Values estimated by a neural network for materials that may not exist:

SrNdCoO<sub>4</sub> in #39 / ML-r2SCAN+U / splitting of the top two valence bands 0.006 eV
C12H9NO4Zn2 in P-1 / ML-r2SCAN+rVV10 / splitting of the top two valence bands 0.016 eV
Be(SbF<sub>6</sub>)F in #2 / ML-r²SCAN / splitting of the top two valence bands 0.004 eV
Ba6La2SeO8 in C2/m / ML-r2SCAN+rVV10 / splitting of the top two valence bands 0.009 eV
Na<sub>2</sub>GeO<sub>2</sub>S in #12 / ML-r2SCAN+rVV10 / splitting of the top two valence bands 0.053 eV
Ba<sub>2</sub>Cd<sub>2</sub>SnGePb<sub>2</sub>O<sub>8</sub> in #5 / ML-r2SCAN+rVV10 / splitting of the top two valence bands 0.726 eV
Cs<sub>4</sub>PdP<sub>2</sub>Se<sub>8</sub> in #14 / ML-r2SCAN+rVV10 / splitting of the top two valence bands 0.002 eV
BaBi<sub>2</sub>In<sub>2</sub>O<sub>7</sub> in #136 / ML-r²SCAN / splitting of the top two valence bands 0.000 eV
Sr<sub>2</sub>TaN<sub>3</sub> in #63 / ML-r²SCAN / splitting of the top two valence bands 0.075 eV
CaCdH<sub>4</sub>O<sub>4</sub> in #47 / ML-r²SCAN / splitting of the top two valence bands 0.024 eV
RhHf<sub>7</sub>(P<sub>2</sub>O<sub>7</sub>)<sub>8</sub> in #1 / ML-r²SCAN / splitting of the top two valence bands 0.117 eV
Ra<sub>2</sub>SrCl<sub>6</sub> in #71 / ML-r2SCAN+rVV10 / splitting of the top two valence bands 0.008 eV
Fr<sub>3</sub>Li<sub>6</sub>CoAg<sub>2</sub>H<sub>14</sub> in #14 / ML-r²SCAN / splitting of the top two valence bands 0.001 eV
GaSbTe in #15 / ML-r2SCAN+rVV10 / splitting of the top two valence bands 0.271 eV
Ga<sub>7</sub>Te<sub>3</sub>Se<sub>3</sub>S in #23 / ML-r2SCAN+rVV10 / splitting of the top two valence bands 0.488 eV
Mg<sub>3</sub>TeO<sub>6</sub> in #148 / ML-r2SCAN+rVV10 / splitting of the top two valence bands 0.008 eV
trigonal TiSnMoWO10 in P3 / ML-r²SCAN / splitting of the top two valence bands 0.006 eV
PrScS3 in Pnma / ML-r2SCAN+rVV10 / splitting of the top two valence bands 0.077 eV
SnAs2S4 in P21/c / ML-r2SCAN+rVV10 / splitting of the top two valence bands 0.049 eV
Pb<sub>2</sub>Se<sub>3</sub> in #15 / ML-r2SCAN+rVV10 / splitting of the top two valence bands 0.113 eV
LiSr4Si4P8F in P4nc / ML-r²SCAN / splitting of the top two valence bands 0.145 eV
Sr<sub>2</sub>AsN<sub>3</sub> in #64 / ML-r²SCAN / splitting of the top two valence bands 0.003 eV
Ba<sub>4</sub>BiNTe in #63 / ML-r2SCAN+rVV10 / splitting of the top two valence bands 0.023 eV
CaAlPO in #186 / ML-r²SCAN / splitting of the top two valence bands 0.000 eV
Mg<sub>3</sub>CdHg<sub>4</sub>S<sub>8</sub> in #215 / ML-r2SCAN+rVV10 / splitting of the top two valence bands 0.000 eV
Sr<sub>4</sub>In<sub>2</sub>O<sub>7</sub> in #63 / ML-r2SCAN+rVV10 / splitting of the top two valence bands 0.015 eV
K<sub>2</sub>Mg(GeO<sub>3</sub>)<sub>2</sub> in #62 / ML-r²SCAN / splitting of the top two valence bands 0.000 eV
Na4HfZrF12 in P3112 / ML-r²SCAN / splitting of the top two valence bands 0.000 eV
NaSr4(BO3)3 in Ama2 / ML-r²SCAN / splitting of the top two valence bands 0.011 eV
BaBeB<sub>4</sub>O<sub>8</sub> in #124 / ML-r²SCAN / splitting of the top two valence bands 0.000 eV
Ba<sub>3</sub>Al<sub>2</sub>Si<sub>3</sub>O<sub>12</sub> in #9 / ML-r²SCAN / splitting of the top two valence bands 0.004 eV
Ag<sub>3</sub>Br<sub>2</sub>F in #36 / ML-r²SCAN / splitting of the top two valence bands 0.020 eV